Estimates, from a fitted model

# ML-estimated rigidity modulus [gigapascals]; ML-estimated melting temperature T_m [kelvins]
As1 C1 Mn1 Na3 O7 = 26.1, 1106
Zn2Ge = 36.2, 789
Ag1 Co1 F5 Li1 = 19.4, 868
Br1 Mn2 Sn2 (Cmmm, orthorhombic) = 24.3, 910
Ge2SiZr3 = 87, 2307
H4Ir3C4 = 41.9, 931
Hg1 N1 = 21.1, 697
Cd3 O12 Si3 W1 = 46.9, 1488
CaHF = 38.8, 1420
Tb0.15Er1.85SrAl2O7 = 110, 2054
ferric iodide = 7.8, 619
B2 Ba1 C2 (P4/mbm, tetragonal) = 79, 2417
titanium dinitride = 194, 2027
Sr2.99Mg0.01B1.96Al0.04Ge3O12 = 54, 1753
Gd1 Ir1 = 40.9, 2007
Zn3Sb1.4925Bi0.4975Te0.008S0.002 = 17.6, 870
P0.9958S0.0042 = 20.2, 889
BaY0.35Lu0.65Se2O5 = 25.7, 1374
Nb0.3W0.7Co0.94 = 110, 1912
Ir2Pt11 = 75, 1837
C1 Mg1 Nb2 = 87, 2111
Ti2AlC0.52N0.48 = 122, 2353
Ca1 Hf2 = 30.1, 1661
C2/c CaCd(SiO3)2 = 58, 1712